ML estimates (not first-principles results):

We ran an ML model of the study of a defect (r2SCAN+rVV10, against HSE06's band edges) on interstitial Al in Bi2O3 (Pnma) (remark: further charges may be stable) and found that its E_f(defect) at E_F = (E_V + E_C)/2 for the most favorable chemical potentials is 1.31 eV.